Values estimated by a neural network for materials that may not exist

Compound & Space group & Case & Functional & Remark & Result \\
\hline
NbB2 on AlN(000-1) & - & - & ML-DFT (r2SCAN) & - & interface energy 1.79 J/m² \\
SrSn$_{x}$Ti$_{1-x}$O$_{3}$ (x = 0.75)/NaNbO$_{3}$ heterojunction on Ba$_{0.5}$Pb$_{0.5}$Zr$_{0.5}$Ti$_{0.5}$O$_{3}$(001) & - & - & an ML model of a dielectric-dependent hybrid + spin-orbit coupling & this method failed a lab check & valence band step from the second layer to the first layer -0.56 eV \\
tetragonal TiMnPtAl & I$\bar{4}$m2 & - & ML-DFT (r2SCAN) & - & estimated energy band gap 0.00 eV \\
monoclinic Pd$_{3}$ZnSb & P2$_{1}$/m & - & ML-DFT (r2SCAN) & - & plasma frequency ω$_{p}$ 4.85 eV \\
Ni & Fm-3m & dilute Ba solute & ML-DFT (r2SCAN) & - & solution enthalpy referenced to the pure solute element 5.00 eV \\
amorphous Si0.9Sm0.1O1.95 on monolayer WS2 & - & - & ML-r²SCAN with hybrid band edges & a learned potential made the glass; this method failed a lab check; 4f levels left out & conduction band offset (insulator relative to the semiconductor) 2.54 eV \\
monoclinic Sr$_{3}$AgGa$_{3}$ & C2/m & - & ML-DFT (r2SCAN) & - & estimated energy band gap 0.00 eV \\
hexagonal molybdenum disulfide & P6$_{3}$/mmc & Mn$_\text{Mo}$ & ML-hybrid DFT (HSE06) & further charges may be stable & (0/1−) charge transition level above the VBM 0.63 eV \\
KPrS$_{2}$ (potassium praseodymium sulfide) & R-3m & substitutional Al impurity at the Pr site & an ML model of the study of a defect (r²SCAN, against HSE06's band edges, with one trapped carrier's self-interaction removed) & further charges may be stable & E$_{form}$ (mid-gap Fermi level, growth conditions favoring the defect) 1.26 eV \\
trigonal magnesium arsenide & P$\bar{3}$m1 & As$_\text{i}$ migration, path: the easiest & ML-HSE06 on a learned potential's paths & - & migration barrier E$_{m}$ 0.72 eV \\
tin zinc silicon oxide glass (Sn$_{0.44}$Zn$_{0.29}$Si$_{0.27}$O$_{1.71}$) & - & - & ML-DFT (r2SCAN) & a learned potential made the glass & static relative permittivity ε$_{r}$ 11.1 \\
SrZn2N2 & P-3m1 & - & ML-DFT (r2SCAN) & - & ε(0) 20.1 \\
titanium silicon boron oxide glass (Ti$_{0.69}$Si$_{0.17}$B$_{0.14}$O$_{1.93}$) & - & - & ML-r²SCAN with HSE06's shift & a learned potential made the glass; this method failed a lab check & estimated optical gap E$_{opt}$ from Tauc extrapolation 4.19 eV \\
orthorhombic In$_{2}$GeSe$_{5}$ & Cmc2$_{1}$ & - & ML-DD-r²SCANH with spin-orbit coupling & - & estimated energy band gap 1.80 eV \\
NbN(10$\bar{1}$0) (P$\bar{6}$m2) on a SrSi$_{6}$N$_{8}$(100) (Imm2) substrate & - & - & ML-r²SCAN+rVV10 & this method failed a lab check & work of separation (WoS) 1.96 J/m² \\
bilayer LiBiO$_{2}$ & - & - & ML-r²SCAN+rVV10 & this method failed a lab check & reversible work of separation per unit interface area 0.352 J/m² \\